According to ML-r2SCAN+rVV10 with HSE06 band edges, the orthorhombic FeAl6(001)/tetragonal AlInP2(100) [zincblende (110)] interface (remark: this method failed a lab check) has an Ec − EF at the interface of 1.00 eV.
According to ML-r2SCAN+rVV10 with HSE06 band edges, the bcc niobium(110)/tetragonal lanthanum oxyfluoride (101) interface (remark: this method failed a lab check) has an Ec − EF at the interface of 2.39 eV.
At the ML-r2SCAN+rVV10 with HSE06 band edges level, Im-3m W(100) on I-42d CuBSe2(110) (remark: this method failed a lab check) shows an Ec − EF at the interface of 1.42 eV.
At the ML-r2SCAN+rVV10 with HSE06 band edges level, I4/mcm Ta2Ni(110) on I41/amd ThSiO4(110) (remark: this method failed a lab check) shows an Ec − EF at the interface of 1.81 eV.
According to ML-r2SCAN+rVV10 with HSE06 band edges, the bcc potassium(100)/tetragonal AlInP2(001) [zincblende (100)] interface (remark: this method failed a lab check) has an Ec − EF at the interface of 0.91 eV.
At the ML-r2SCAN+rVV10 with HSE06 band edges level, the cubic vanadium dihydride (111)/half-Heusler LiAlGe(100) interface (remark: this method failed a lab check) shows an Ec − EF at the interface of 0.34 eV.
At the ML-r2SCAN+rVV10 with HSE06 band edges level, the tetragonal titanium trialuminide (112)/hexagonal silicon nitride (10-10) interface, coincidence cell 2 (remark: this method failed a lab check) shows an Ec − EF at the interface of 3.31 eV.
According to ML-r2SCAN+rVV10 with HSE06 band edges, the cubic vanadium nitride (100)/c-BN(100) interface, coincidence cell 2 (remark: this method failed a lab check) has an Ec − EF at the interface of 3.75 eV.
According to ML-r2SCAN+rVV10 with HSE06 band edges, I-4 Ti3Ge(100) on Fm-3m YN(100) (remark: this method failed a lab check) has an Ec − EF at the interface of -0.27 eV.
At the ML-r2SCAN+rVV10 with HSE06 band edges level, the hexagonal vanadium aluminum carbide (0001)/α-Mg3Sb2(10-11) interface (remark: this method failed a lab check) shows an Ec − EF at the interface of -0.25 eV.
At the ML-r2SCAN+rVV10 with HSE06 band edges level, the rhombohedral trinickel diselenide (10-11)/fergusonite gadolinium niobate (010) interface (remark: this method failed a lab check; 4f levels left out) shows an Ec − EF at the interface of 1.18 eV.
At the ML-r2SCAN+rVV10 with HSE06 band edges level, Fm-3m LuS(100) on Fm-3m Li3Sb(110), fit 4 (remark: this method failed a lab check) shows an Ec − EF at the interface of 0.39 eV.